Predictions of a model fitted to DFT for known or invented materials

When Nd on O's site in Nd2O3 [Ia-3] (in the growth that favours it most) is calculated with ML-r²SCAN with HSE06 band edges (remark: further charges may be stable), the E_form (E_F at midgap) is 0.46 eV.

When orthorhombic YCuMgSe3 [No. 63] is calculated with ML-DFT-r2SCAN, the static relative permittivity is 19.7.

When tetragonal Li2MgZn4As2S9 [No. 121] is calculated with ML-DFT-r2SCAN, the m_h* is 1.54 m₀.

When amorphous Si82Sr12Al3B3 oxide is calculated with ML-DFT-r2SCAN (remark: a learned potential made the glass), the ε_s is 5.14.